ML estimates for materials that may not exist (not simulated directly).

* Tl2Zn2ZrS4 (C2/m): ML-HSE06 predicted minimum vertical gap between the valence and conduction bands 1.0 eV
* Ga2 Rb2 S6 Si1 (Fdd2): ML-r2SCAN predicted minimum vertical gap between the valence and conduction bands 3.5 eV